Predictions of a model fitted to DFT.

La4Y3Zn5Pt6 (P21/m); ML-r²SCAN; estimated bandgap energy 0.00 eV
TiRu2P3 (I4/mcm); ML-r²SCAN; estimated bandgap energy 0.00 eV
Sc3Al2Zn (P-3m1); ML-r²SCAN; estimated bandgap energy 0.00 eV
MgGaGe (F-43m); ML-r²SCAN; estimated bandgap energy 0.00 eV
TbTiON (Pmma); ML-r²SCAN (remark: 4f levels left out); estimated bandgap energy 0.00 eV
TlCuMnBr5 (C2/c); ML-r²SCAN+U+rVV10; estimated bandgap energy 0.00 eV
CuZn2BS4 (I-4); ML-r²SCAN; estimated bandgap energy 2.45 eV
Mn6Ni5Bi2Au6C2 (P4mm); ML-r²SCAN+rVV10; estimated bandgap energy 0.00 eV
In5Ga3SnTe4S5 (Cmc21); ML-r²SCAN; estimated bandgap energy 1.06 eV
Y2W2O9 (P-1); ML-r²SCAN; estimated bandgap energy 3.43 eV
Al2SnSi2O8 (C2/c); ML-r²SCAN; estimated bandgap energy 4.16 eV
Ta3Nb9VW3C16 (Cmm2); ML-r²SCAN+rVV10; estimated bandgap energy 0.00 eV